Properties predicted by machine learning for known or invented materials.

Task: estimate the ML-r2SCAN result for strontium aluminate (SrAl2O4) (Fddd).
Answer: total integrated IR intensity 4364 km/mol

Task: estimate the ML-r2SCAN+U shifted to the HSE06 gap result for La3MgAlVGa3O13 (P21).
Answer: optical absorption edge at 1 μm⁻¹ (direct transitions only) 3.67 eV

Task: estimate the ML-r2SCAN result for Yb3Ni15Ge4Sb8 (P-6m2).
Answer: magnetic energy difference ΔE = E_other − E_FM (lowest-energy other order) 0 meV per magnetic atom

Q: What does ML-r2SCAN give for Na4RhF7 (C2/m)?
A: The electron density-of-states effective mass is 8.9 mₑ.

Q: What does ML-r2SCAN give for Li5Cu6Pd9Pt12 (I4/mmm)?
A: The current spin polarization is 11 %.

Task: estimate the ML-HSE06 result for Ba3ZnSb2O9 (P-3m1).
Answer: estimated lowest direct bandgap 1.87 eV

Task: estimate the ML-r2SCAN result for SrCa3Ir (C2/m).
Answer: ρλ product along the least favorable axis 40.0 ×10⁻¹⁶ Ω m²

Q: What does ML-r2SCAN give for HfNb2Mg3 (Immm)?
A: The wavelength of the reflectance dip is 485 nm.

Q: What does ML-r2SCAN+U give for Sr2WSO6 (P1)?
A: The electron density-of-states effective mass is 5.4 mₑ.

Task: estimate the ML-r2SCAN+rVV10 result for Ge15H12N2OS (P-1).
Answer: ΔE to next CB 0.13 eV

Q: What does ML-r2SCAN+U give for Y5S2O12 (P1)?
A: The c_v at 298 K is 0.506 J/g·K.

Task: estimate the ML-r2SCAN shifted to the HSE06 gap result for gallium borate (GaBO3) (R-3c).
Answer: estimated absorption onset relative to the band gap 0.279 eV

Task: estimate the ML-r2SCAN result for CsKCeF6 (P-31c).
Answer: estimated dE_g/d ln V -0.41 eV

Q: What does ML-r2SCAN give for AlPd3SnB (Cmcm)?
A: The R at λ = 450 nm is 51.0 %.

Q: What does ML-r2SCAN shifted to the HSE06 gap give for K2ZnSnSe4 (I-42m)?
A: The long-wavelength birefringence is 0.230.

Q: What does ML-r2SCAN+rVV10 shifted to the HSE06 gap give for BeAgSF (R-3m)?
A: The ideal solar conversion efficiency of a 0.5 micron thick PV cell without phonon-assisted absorption is 3.4 %.

Q: What does ML-r2SCAN give for Ca3AuAg2 (P4/mmm)?
A: The percentage of solar radiation absorbed by an opaque slab is 29.4 %.

Q: What does ML-r2SCAN give for Sr2Ag3Al2 (Cmcm)?
A: The absorptive part of the interband relative permittivity at 1.5 eV is 19.1.

Task: estimate the ML-r2SCAN result for TaVCr (Imma).
Answer: real relative permittivity (n² − k²) at 633 nm 6.9

Q: What does ML-r2SCAN give for FePd5Zn4 (P4/mmm)?
A: The ρλ product along the least favorable axis is 16.4 ×10⁻¹⁶ Ω m².

Task: estimate the ML-r2SCAN+rVV10 result for orthorhombic AlInN2(100) [wurtzite (11-20)] with a cubic RuAl(100) overlayer.
Answer: interfacial dipole 0.07 eV

Task: estimate the ML-r2SCAN+rVV10 result for Mn3Cr4As6Ru2 (P4mm).
Answer: cohesive energy E_c 4.06 eV atom⁻¹

Q: What does ML-r2SCAN give for BaRu2Au9 (P6/mmm)?
A: The c_v at 298 K is 0.138 J/g·K.

Q: What does ML-r2SCAN give for BaZrIr (P4/nmm)?
A: The R at λ = 450 nm is 37.9 %.

Q: What does ML-r2SCAN+rVV10 give for Pbcn V2C(010) on R-3m Sb(0001)?
A: The ΔΦ (V2C relative to Sb) is -0.60 eV.

Task: estimate the ML-r2SCAN result for Ni2PtSe4 (Fd-3m).
Answer: T_ord (mean field) 99 K

Q: What does ML-r2SCAN+U+rVV10 give for gold(III) chloride (AuCl3) (R-3)?
A: The estimated dE_g/d ln V is 0.81 eV.

Q: What does ML-r2SCAN give for Li6IrO6 (R-3)?
A: The electron density-of-states effective mass is 8.1 mₑ.

Q: What does ML-r2SCAN+rVV10 and r2SCAN give for Ga2Sn2As2SeS9 (P-42c)?
A: The intensity of the strongest IR band is 1372 km/mol.

Q: What does ML-r2SCAN give for La6Mg3CrPd (P4/mmm) (remark: probably metallic, and in good metals electrons carry most of the heat)?
A: The amorphous limit of the lattice thermal conductivity is 0.397 W/(m K).

Q: What does ML-r2SCAN give for Mg6PbO8 (Fm-3m)?
A: The average ħω_LO is 75.1 meV.

Q: What does ML-r2SCAN+rVV10 give for t-ZrO2(101) with a hexagonal WN(0001) overlayer?
A: The minimum distance across the interface d_min is 2.00 angstrom.